Estimated by a model fitted to DFT

rutile (TiO2), nearest-neighbour pair of the Be_Ti substitutional defect and an extra Mn atom between lattice sites by ML-estimated HSE06 (remark: shallow levels aren't counted) → transition level above valence band (-1/-2) 3.03 eV
InGaZnO4, Se interstitial in charge state 0, ordered crystalline by estimated r2SCAN → migration barrier 0.6 eV
monoclinic ZrO2, Mn at an interstitial site paired with an extra Mn atom between lattice sites at nearest-neighbour distance by ML-predicted HSE06 → pair binding energy (Mn_i(-1) + Mn_i(-1) → Mn_i–Mn_i(-2)) 0.34 eV
zinc-blende AlAs in F-43m, F_As-V_Al complex by ML-estimated HSE06 → stabilization energy of the pair in F_As(0) + v_Al(-1) → F_As–v_Al(-1) 2.96 eV
bulk 2H-WS2, nearest-neighbor pair of Ti in place of one W atom and I replacing a S atom by ML-predicted HSE06 → E_B (neutral) 2.17 eV
MoS2 in P63/mmc, W(i) with charge +1, bulk 2H by ML-r2SCAN → rate-limiting migration barrier 1.24 eV
GaP, Si_int with charge -2, zinc-blende by ML-predicted r2SCAN → activation energy for migration 1.02 eV
Cu2O in Pn-3m, interstitial N atoms in charge state 0, cuprite by ML-HSE06 → migration enthalpy 1.06 eV
beta-Si3N4, P on Si's site next to Zr on Si's site by surrogate HSE06 → fixed-charge binding energy for P_Si(-1) + Zr_Si(-2) → P_Si–Zr_Si(-3) 0.91 eV
β-Ga2O3, Mg_Ga-Cl_i pair by ML-estimated HSE06 → binding energy (Fermi level at the conduction band's bottom) 0.15 eV
4H-SiC, C on Si's site next to interstitial Ni by surrogate HSE06 (remark: shallow levels aren't counted) → +1/0 ionization level above the VBM 1.22 eV
wurtzite ZnO, Ag_Zn-Co_i pair by ML-estimated HSE06 → binding energy with the Fermi level at mid-gap 1.53 eV
Al2O3 in R-3c, Ta_Al–V_Al complex in charge state -1, corundum by ML-estimated r2SCAN → migration barrier 2.84 eV
HfO2 in Pca21, one N atom in place of a host O atom next to Sc substituting for Hf by ML-predicted HSE06 (remark: shallow levels aren't counted) → location of ε(+1/0) above the valence band edge 2.06 eV
alpha-SnO in P4/nmm, F on O's site next to Si on Sn's site by ML-predicted HSE06 → neutral binding energy 0.08 eV
tetragonal SrTiO3, Mo on interstitial sites [+2] by ML-estimated HSE06 → hopping barrier for long-range diffusion 1.84 eV